| Crystal | Symmetry | Method | C12 [GPa] |
|---|---|---|---|
| PuB12 | No. 225 | ML-r²SCAN | 99 |
| Pt3Ni2 | No. 194 | ML-r²SCAN | 184 |
| TbPd3Au2 | No. 65 | ML-r²SCAN | 108 |
| Mg2RuPtIn2 | No. 134 | ML-r²SCAN | 68 |